Estimates, from a fitted model

Columns: ML-estimated bulk modulus B [GPa]; ML-estimated volume per atom [Å³/atom]; ML-estimated enthalpy of formation [eV per atom]
Ti(BrO3)4: 27.3, 14.71, -0.43
TbCrS2: 78, 19.28, -1.6
GeTeSn: 37.3, 28.1, -0.12
Cd0.99Ni0.01Se: 53, 28.0, -0.72
Ga4SiO4: 84, 14.98, -1.9
TmGaO3: 185, 11.73, -3.1
SnTe8Mo6: 45.5, 25.1, -0.29
LiAlS2: 50, 19.69, -1.5
Ba2.99Y0.01Sb2: 29.4, 41.8, -1.2
LiAlP3HO10: 60, 10.96, -2.6
ScO2: 197, 10.66, -3.3
B5N6: 228, 7.21, -1.1
Zn2FeOsO6: 183, 10.64, -1.6
MoCl6: 11.3, 25.9, -0.9
GeLaPd4: 125, 17.86, -0.77
CrAg2S4: 29.0, 21.5, -0.35
CoI1.98Br0.02O6: 29.8, 14.72, -0.58
Nb3AlC2 (P63/mmc, hexagonal): 211, 13.29, -0.63
PrSbPO: 71, 21.2, -1.9
V2.29Se0.006Cr0.294Ti0.41O5: 179, 10.41, -2.7
Al4La2O9 (Pbam, orthorhombic): 149, 11.86, -3.6
AlCrCdCo: 116, 14.53, -0.08
C26H15.8F0.2S2: 11.2, 10.61, 0.09
BaI8Ir2: 18.4, 36.7, -0.66